Machine-learning estimates, not calculations

compound  space group  case  functional  migration barrier [eV]
elemental silver  #225  vacancy-assisted diffusion of substitutional vanadium on silver sites, fcc  estimated DFT (r2SCAN)  0.56
carborundum  #186  vacancy-assisted diffusion of substitutional niobium on carbon sites, 4H, charge state +1  ML-predicted DFT (r2SCAN)  4.6
ZnTe  F-43m  Mn migration by the interstitial mechanism, zinc-blende, charge +2  surrogate hybrid DFT (HSE06)  0.66
titanium mononitride  #225  vacancy-assisted diffusion of substitutional bromine on titanium sites, rock-salt  surrogate DFT (r2SCAN)  3.74
GaN  P63mc  Ru migration by the interstitial mechanism, wurtzite, charge 0  ML-DFT (r2SCAN)  1.33
elemental silicon  #227  vacancy-assisted diffusion of substitutional hafnium on silicon sites, diamond-cubic, charge state -2  estimated DFT (r2SCAN)  2.07
tantalum monocarbide  #225  vacancy-assisted diffusion of substitutional chromium on carbon sites, rock-salt  estimated DFT (r2SCAN)  4.33
indium sesquioxide  #206  vacancy-assisted diffusion of substitutional chlorine on oxygen sites, bixbyite, charge state +1  ML-hybrid DFT (HSE06)  2.81
gallium(III) antimonide  #216  interstitial boron (B_i) diffusion, zinc-blende, charge state 0  ML-DFT (r2SCAN)  0.64
TiC  Fm-3m  Ag migration by the vacancy mechanism, rock-salt, on C's site, paired with a vacancy of C  surrogate DFT (r2SCAN)  5.07
dicopper oxide  #224  interstitial hafnium (Hf_i) diffusion, cuprite, charge state +2  ML-predicted DFT (r2SCAN)  0.96
Si3N4  P63/m  Te migration by the vacancy mechanism, β-phase, on N's site, paired with a vacancy of N, charge 0  surrogate DFT (r2SCAN)  5.17
gallia  #12  interstitial zinc (Zn_i) diffusion, β-phase, charge state 0  ML-estimated DFT (r2SCAN)  0.4
GaP  F-43m  Sb migration by the interstitial mechanism, zinc-blende, charge +3  ML-estimated hybrid DFT (HSE06)  1.63
Al2O3  C2/m  Sb migration by the interstitial mechanism, θ-phase, charge 0  ML-predicted DFT (r2SCAN)  0.29
ZnO  P63mc  Co migration by the interstitial mechanism, wurtzite, charge 0  surrogate DFT (r2SCAN)  0.43
GeO2  P3121  C migration by the interstitial mechanism, α-quartz, charge -2  estimated hybrid DFT (HSE06)  1.83
cadmium(II) telluride  #216  vacancy-assisted diffusion of substitutional molybdenum on cadmium sites, zinc-blende, charge state 0  ML-DFT (r2SCAN)  1.57
zinc(II) selenide  #216  vacancy-assisted diffusion of substitutional fluorine on selenium sites, zinc-blende, charge state +1  ML-predicted DFT (r2SCAN)  2.23
yttrium(III) oxide  #206  vacancy-assisted diffusion of substitutional tungsten on yttrium sites, bixbyite, charge state 0  ML-predicted DFT (r2SCAN)  3.31
Ge  Fd-3m  Cl migration by the interstitial mechanism, diamond-cubic, charge -1  ML-DFT (r2SCAN)  1.11
SiGe  F-43m  C migration by the interstitial mechanism, ordered zinc-blende, charge -1  ML-predicted hybrid DFT (HSE06)  0.85
wolfram  #229  vacancy-assisted diffusion of substitutional hafnium on tungsten sites, bcc  surrogate DFT (r2SCAN)  1.99
titanium disilicide  #70  vacancy-assisted diffusion of substitutional nitrogen on silicon sites, C54  estimated DFT (r2SCAN)  1.19